Estimated by a model fitted to DFT

theta-alumina, F–Sn complex (F(i)–Sn(Al)) | surrogate HSE06 (remark: shallow levels aren't counted) | (0/2-) transition level above the valence band 5.57 eV
rutile SnO2 (space group P42/mnm), interstitial Be next to interstitial H | ML-predicted HSE06 (remark: shallow levels aren't counted) | (3+/+) transition level above the valence band 2.66 eV
A-type lanthanum oxide, Mn–S complex (Mn(i)–S(O)) | ML-predicted HSE06 (remark: shallow levels aren't counted) | (+/0) donor level above the valence band 3.63 eV
wurtzite GaN (space group P63mc), W on Ga's site next to interstitial Cl | ML-HSE06 (remark: shallow levels aren't counted) | (0/-) acceptor level above the valence band 3.19 eV
4H-silicon carbide, complex of the vanadium interstitial and a substitutional B impurity at the C site | ML-predicted HSE06 (remark: shallow levels aren't counted) | (2+/+) double donor level above the valence band 1.22 eV
monoclinic hafnium oxide, Sr–Se complex (Sr(Hf)–Se(O)) | ML-HSE06 (remark: shallow levels aren't counted) | (4+/2+) transition level above the valence band 1.28 eV
2H-molybdenum disulfide (space group P6_3/mmc), F–Re complex (F(i)–Re(Mo)) | surrogate HSE06 (remark: shallow levels aren't counted) | (0/-) acceptor level above the valence band 1.37 eV
zircon (ZrSiO4), K–Ge complex (K(i)–Ge(Zr)) | surrogate HSE06 (remark: shallow levels aren't counted) | (2+/+) double donor level above the valence band 0.13 eV
diamond (carbon), Cr–P complex (Cr(i)–P(C)) | ML-estimated HSE06 (remark: shallow levels aren't counted) | (0/-) acceptor level above the valence band 4.46 eV
wurtzite BeO (space group P63mc), S on O's site next to Y on Be's site | ML-HSE06 (remark: shallow levels aren't counted) | (-/3-) transition level above the valence band 9.29 eV
diamond cubic silicon (space group Fd-3m), Cr–Pt complex (Cr(i)–Pt(Si)) | ML-predicted HSE06 (remark: shallow levels aren't counted) | (+/0) donor level above the valence band 0.36 eV
h-BN (space group P6₃/mmc, #194), complex of beryllium at the boron position and zinc at the boron position | ML-estimated HSE06 (remark: shallow levels aren't counted) | (+/0) donor level above the valence band 0.21 eV
monoclinic zirconia, Cu–vacancy complex (Cu(i)–V(O)) | estimated HSE06 (remark: shallow levels aren't counted) | (-/2-) double acceptor level above the valence band 5.08 eV
β-silicon nitride, Zr–Sr complex (Zr(Si)–Sr(Si)) | surrogate HSE06 (remark: shallow levels aren't counted) | (+/0) donor level above the valence band 0.49 eV
diamond-cubic germanium, Te–Bi complex (Te(Ge)–Bi(Ge)) | ML-estimated HSE06 (remark: shallow levels aren't counted) | (3+/+) transition level above the valence band 0.24 eV
MgO (space group Fm-3m), C on O's site next to interstitial Cl | estimated HSE06 (remark: shallow levels aren't counted) | (3+/+) transition level above the valence band 1.93 eV
CuAu-I ordered InGaAs2 (space group P-4m2), vacancy of In next to interstitial K, an ordered alloy | ML-predicted HSE06 (remark: shallow levels aren't counted) | (0/-) acceptor level above the valence band 0.11 eV
hexagonal germanium dioxide, Na–N complex (Na(i)–N(O)) | ML-estimated HSE06 (remark: shallow levels aren't counted) | (+/0) donor level above the valence band 2.43 eV
cubic boron arsenide, Sr–Ge complex (Sr(B)–Ge(B)) | estimated HSE06 (remark: shallow levels aren't counted) | (+/0) donor level above the valence band 0.58 eV
alpha-quartz silica (space group P3_221), Cu–Te complex (Cu(i)–Te(O)) | ML-HSE06 (remark: shallow levels aren't counted) | (3+/2+) triple donor level above the valence band 0.31 eV
rhombohedral lanthanum aluminate (space group R-3c), Ti–C complex (Ti(La)–C(O)) | ML-predicted HSE06 (remark: shallow levels aren't counted) | (+/0) donor level above the valence band 2.93 eV
beta-Ga2O3 (space group C2/m), interstitial Ga next to interstitial Ga | ML-estimated HSE06 (remark: shallow levels aren't counted) | (4+/2+) transition level above the valence band 3.08 eV
tetragonal strontium titanate, Mn–Zr complex (Mn(i)–Zr(Ti)) | ML-predicted HSE06 (remark: shallow levels aren't counted) | (+/0) donor level above the valence band 2.72 eV
tungstenite (tungsten disulfide) (space group P6_3/mmc), Sn–C complex (Sn(W)–C(S)) | ML-HSE06 (remark: shallow levels aren't counted) | (-/2-) double acceptor level above the valence band 0.75 eV
zincblende gallium arsenide (space group F-43m), Na–N complex (Na(Ga)–N(As)) | ML-predicted HSE06 (remark: shallow levels aren't counted) | (0/-) acceptor level above the valence band 0.1 eV
2H-aluminum nitride, vacancy–vacancy complex (V(Al)–V(Al)) | ML-predicted HSE06 (remark: shallow levels aren't counted) | (-/2-) double acceptor level above the valence band 2.28 eV
wurtzite zinc oxide (space group P6_3mc), Ti–Re complex (Ti(Zn)–Re(Zn)) | estimated HSE06 (remark: shallow levels aren't counted) | (5+/4+) transition level above the valence band 0.56 eV
cubic cadmium telluride, O–Zn complex (O(i)–Zn(Cd)) | estimated HSE06 (remark: shallow levels aren't counted) | (+/0) donor level above the valence band 0.03 eV
ordered Hf0.5Zr0.5O2 (space group Pc), F–C complex (F(i)–C(O)), compositionally ordered alloy | ML-predicted HSE06 (remark: shallow levels aren't counted) | (-/3-) transition level above the valence band 3.64 eV
zincblende indium phosphide, P–B complex (P(In)–B(In)) | ML-predicted HSE06 (remark: shallow levels aren't counted) | (+/0) donor level above the valence band 0.98 eV
Si2N2O (space group Cmc21), Sr on Si's site next to interstitial Li | ML-estimated HSE06 (remark: shallow levels aren't counted) | (0/-) acceptor level above the valence band 1.84 eV
cubic Sc2O3 (space group Ia-3), Fe on Sc's site next to interstitial C | ML-HSE06 (remark: shallow levels aren't counted) | (0/-) acceptor level above the valence band 3.46 eV